Note: every value here is a machine-learned estimate of the named method's result; none was calculated or measured. Some random noise has been added.

If you need the complex binding energy (sum of the two neutral formation energies minus that of the neutral pair) for the nearest-neighbour pair of interstitial Ta and the Be-on-Y substitution in bixbyite Y2O3, ML-predicted HSE06 gives about 6.8 eV.
[ML-predicted HSE06] The pair binding energy (neutral charge states, negative if unbound) for the Sc interstitial and an extra Ta atom between lattice sites on neighbouring sites in bulk 2H-MoS2 is -0.1 eV.
Our ML-predicted HSE06 estimate of the binding energy (neutral pair relative to its separate neutral parts, positive if bound) for Ru on the Al sublattice with the C-on-O substitution as its nearest neighbour in θ-Al2O3 is about 2.4 eV.
Going by ML-predicted HSE06, the binding energy (cost of moving the two defects far apart, all species neutral) for Ti at an interstitial site next to substitutional C on the O site in rhombohedral LaAlO3 should be 5.3 eV.
In the ML-predicted HSE06 description of the Ca_Mo substitutional defect immediately neighbouring one Ta atom adsorbed on the sheet in monolayer MoS2 (remark: all defects neutral), the pair binding energy is 5.09 eV.
Based on ML-predicted HSE06, the pairing energy (isolated neutral defects minus neutral pair, positive if bound) for the nearest-neighbour pair of an extra C atom between lattice sites and substitutional Pd on the Zr site in ZrO2 is estimated at 2.88 eV.
What does ML-predicted HSE06 give for the defect-pair binding energy (all species neutral, positive for attraction) of monolayer MoSe2 with Te occupying one Se site sitting right next to a vacant Se site? 0.6 eV.
With the ML-predicted HSE06 functional, the pair dissociation energy (energy needed to split the neutral pair into isolated neutral defects) for hafnon, HfSiO4 containing As at a site normally held by O and interstitial Zn as nearest neighbours works out to about 4.47 eV.
Turning to a complex of Sb occupying one O site and the Hf-on-Al substitution at nearest-neighbour separation in α-Al2O3 (remark: all defects neutral), the ML-predicted HSE06 pair binding energy amounts to about 3.2 eV.
Using ML-predicted HSE06, we find that the defect binding energy (pair and separate parts all uncharged, positive means bound) for one Cl atom in an interstitial position adjacent to a single Cl interstitial in bixbyite Y2O3 is 0.7 eV.
The table lists the ML-predicted HSE06 defect-pair binding energy for a complex of one Mo atom in place of a host B atom and La on the B sublattice at nearest-neighbour separation in BN (F-43m) (remark: all defects neutral) as 0.4 eV.
ML-predicted HSE06 predicts the binding energy (energy released when two neutral defects form a neutral pair) for GaAs with one B atom in an interstitial position sitting right next to Mg occupying one Ga site to be about 1.5 eV.
Our ML-predicted HSE06 estimate of the pair dissociation energy (energy needed to split the neutral pair into isolated neutral defects) for substitutional N on the O site adjacent to a single vanadium interstitial in Cu2O (Pn-3m) is about 1.0 eV.
